Formula, Space group, Functional, Result
monoclinic NbW2Se2S3Cl, Pm, ML-r²SCAN+rVV10, valence-band hole effective mass 1.1 mₑ
triclinic SrAs2O4, P1, "ML-HSE06 with spin-orbit coupling where it matters, averaged at 300 K, over all directions", average effective mass of holes with the HSE06 hybrid functional 4 mₑ
tetragonal Np(As2S6)2, I41/a, ML-DFT (r2SCAN), valence-band hole effective mass 5 mₑ
orthorhombic ZnMg2Te3, Imm2, "ML-HSE06 with spin-orbit coupling where it matters, averaged at 300 K, over all directions", average effective mass of holes with the HSE06 hybrid functional 0.6 mₑ
(C6H10N2)Cl2, P-1, ML-r²SCAN+rVV10, valence-band hole effective mass 5 mₑ
trigonal Zn2HfBr8, P3221, ML-r²SCAN+U+rVV10, valence-band hole effective mass 4 mₑ
monoclinic C19H15NO2S, P21/m, ML-r²SCAN+rVV10, valence-band hole effective mass 7 mₑ
monoclinic C12H12Cl2InN, C2/c, ML-r²SCAN+rVV10, valence-band hole effective mass 6 mₑ